Machine-learning estimates, not calculations

HfO2, In atom at an interstitial site in the +1 charge state, polar orthorhombic by estimated r2SCAN => migration energy 1.63 eV
GeO2 in P42/mnm, interstitial S diffusion, rutile, charge +2 by ML-estimated r2SCAN => migration barrier 1.61 eV
alpha-Al2O3, Be_Al-Y_Al complex by surrogate HSE06 (remark: shallow levels aren't counted) => thermodynamic +1/0 level above the valence band 1.01 eV
4H-SiC, Mg_Si-Cr_i pair by ML-estimated HSE06 (remark: shallow levels aren't counted) => thermodynamic +1/0 level above the valence band 0.55 eV
bulk 2H-WSe2, Be on W's site next to Ga on Se's site by surrogate HSE06 (remark: shallow levels aren't counted) => thermodynamic +1/0 level above the valence band 0.21 eV
monoclinic ZrO2, phosphorus substituting for oxygen paired with an Y_Zr substitution by ML-estimated HSE06 => binding energy with the Fermi level at mid-gap 0.42 eV
Ge in Fd-3m, fluorine migration by the vacancy mechanism, diamond-cubic, on Ge's site, paired with a vacancy of Ge, charge -1 by surrogate HSE06 => migration energy 1.9 eV
LaAlO3 in R-3c, Ba_i in the +2 charge state, rhombohedral by ML-estimated HSE06 => energy barrier for diffusion (excluding formation) 1.95 eV
C in Fd-3m, +1 state of C-site Bi with an adjacent C vacancy, diamond-cubic by ML-predicted r2SCAN => energy barrier for diffusion (excluding formation) 11.2 eV
wurtzite AlN in P63mc, complex of substitutional As on the N sublattice and a Na_i interstitial by ML-predicted HSE06 (remark: shallow levels aren't counted) => +2/+1 charge-state transition energy above the VBM 0.8 eV
bixbyite In2O3, Zr substituting for In next to substitutional B on the In site by estimated HSE06 (remark: shallow levels aren't counted) => location of ε(+2/+1) above the valence band edge 0.42 eV
diamond cubic Si in Fd-3m, F at an interstitial site and Mn at an interstitial site side by side by estimated HSE06 => association energy for F_i(+1) + Mn_i(0) → F_i–Mn_i(+1) 1.26 eV
alpha-quartz SiO2 in P3221, 1NN complex of the H_i defect with one Se atom in place of a host O atom by ML-predicted HSE06 => defect-pair binding energy for Se_O(0) + H_i(-1) → Se_O–H_i(-1) 0.56 eV
2H-MoS2 in P63/mmc, N_S substitutional defect with an interstitial Cu atom as its nearest neighbour by ML-estimated HSE06 => energy lowering upon pairing, N_S(-1) + Cu_i(+1) → N_S–Cu_i(0) 1.18 eV
HfZrO4 in Pc, F at an O site next to a N interstitial, an ordered alloy by ML-predicted HSE06 => binding energy (positive if they attract) (Fermi level at the host's own trapped hole's level) -1.08 eV
InGaZnO4 in P2/m, complex of one Ag atom in place of a host In atom and Cd at a site normally held by Ga at nearest-neighbour separation, an ordered alloy by ML-estimated HSE06 (remark: shallow levels aren't counted) => transition level above valence band (+1/0) 0.3 eV
rutile TiO2, fluorine interstitial next to a vanadium interstitial by ML-HSE06 hybrid DFT => complex binding energy (F(i)[-] + vanadium(i)[2+] → (F(i)-vanadium(i))[+], > 0 is attractive) 0.34 eV
tetragonal SrTiO3, complex of Re at a Sr site and a Sr vacancy by estimated HSE06 (remark: shallow levels aren't counted) => position of the +1/0 level above the VBM 1.9 eV
zincite (ZnO), Ge-on-Zn substitution with one S atom in place of a host O atom as its nearest neighbour by ML-estimated HSE06 => fixed-charge binding energy (q = +1) 0.02 eV
WS2, Zr_i with charge +1, bulk 2H by ML-predicted r2SCAN => hopping barrier for long-range diffusion 1.63 eV
β-Ga2O3, As substituting for O next to Zr substituting for Ga by ML-estimated HSE06 (remark: shallow levels aren't counted) => transition level above valence band (+6/+4) 0.84 eV
zinc-blende InP in F-43m, substitutional B on the In sublattice next to interstitial F by ML-HSE06 => energy lowering upon pairing, B_In(0) + F_i(+1) → B_In–F_i(+1) 0.48 eV
wurtzite GaN in P63mc, nearest-neighbor pair of interstitial K and As substituting for N by ML-predicted HSE06 (remark: shallow levels aren't counted) => +2/+1 level, VBM-referenced 0.05 eV